Surrogate-model predictions

With surrogate r²SCAN, we obtain for Hf_i diffusion in wurtzite beryllium monoxide (q=+4) a migration barrier of 2.72 eV.